Rough figures, taken from calculations and perturbed at random.

Note on Al0.375Ga0.625N/Al0.0625Ga0.9375N on AlN(0001) (remark: this method failed a lab check: barrier for holes): valence band step from Al₀.₀₆₂₅Ga₀.₉₃₇₅N to Al₀.₃₇₅Ga₀.₆₂₅N with approximate HSE06 + spin-orbit coupling is -0.22 eV.
Q: What is the approximate HSE06 + spin-orbit coupling valence band step from InAs to Al₀.₆₈₇₅Ga₀.₃₁₂₅As₀.₁₈₇₅Sb₀.₈₁₂₅ for the interface of Al₀.₆₈₇₅Ga₀.₃₁₂₅As₀.₁₈₇₅Sb₀.₈₁₂₅ with InAs, pseudomorphic on InAs(001)? A: about 0.29 eV.
Density functional theory with approximate HSE06 + spin-orbit coupling puts the valence band step from Hg₀.₄₃₇₅Cd₀.₅₆₂₅Se to Cd₀.₆₈₇₅Mg₀.₃₁₂₅Se₀.₉₃₇₅Te₀.₀₆₂₅ for the interface of Cd₀.₆₈₇₅Mg₀.₃₁₂₅Se₀.₉₃₇₅Te₀.₀₆₂₅ with Hg₀.₄₃₇₅Cd₀.₅₆₂₅Se, pseudomorphic on MgSe₀.₆₈₇₅Te₀.₃₁₂₅(110) at -0.48 eV.
Using approximate HSE06 + spin-orbit coupling, we find that the valence band step from Cd₀.₁₈₇₅Mg₀.₈₁₂₅Se to Hg₀.₀₆₂₅Cd₀.₉₃₇₅S for Hg0.0625Cd0.9375S/Cd0.1875Mg0.8125Se on InP(001) is about 0.05 eV.
If you need the valence band step from Al₀.₅₆₂₅Ga₀.₄₃₇₅N to Al₀.₄₃₇₅Ga₀.₅₆₂₅N for Al0.4375Ga0.5625N/Al0.5625Ga0.4375N on GaN(0001) (remark: this method failed a lab check: barrier for holes), approximate HSE06 + spin-orbit coupling gives 0.07 eV.
Approximate HSE06 + spin-orbit coupling puts the valence band step from InAs₀.₂₅P₀.₇₅ to In₀.₈₁₂₅Ga₀.₁₈₇₅P for the interface of In₀.₈₁₂₅Ga₀.₁₈₇₅P with InAs₀.₂₅P₀.₇₅, pseudomorphic on InP(001) at about -0.04 eV.
